Provenance: each value below was estimated by a machine-learned model emulating the named method, and none was calculated or measured. Some random noise has been added.

This section concerns the first-neighbour pair formed by an extra Li atom between lattice sites and the H_i defect in ZnTe (remark: all defects neutral), whose pairwise binding energy in surrogate HSE06 is 1.10 eV.
With exchange and correlation described by surrogate HSE06, the stepwise interstitial binding energy for an extra Na atom between lattice sites bound to a monovacancy with two As substituted in its first shell in Ge (remark: all defects neutral) is 1.9 eV.
Going by surrogate r2SCAN, the segregation energy (energy change on moving the dopant from inside the semiconductor to its most stable interface site) for a single Ta interstitial at the junction of NiB and Si(110) (remark: an idealized interface) should be about -2.4 eV.
We report the surrogate r2SCAN impurity-modified work of separation for Sn(100) on Mo-ended Mo2B(001) (CuAl2 structure) with a sheet density of 2.7e14 C atoms per cm² where the two meet (remark: not checked against measurements) as 2.2 J/m2.
Checked the surrogate r2SCAN+rVV10 relaxed separation energy per unit area for the Sn(100)/polar orthorhombic hafnia-type ZrO2(110) interface with 3.6e14 N atoms per square centimetre (remark: this method failed a lab check: a work of adhesion's change between two substrates) and got 1.7 J/m2.
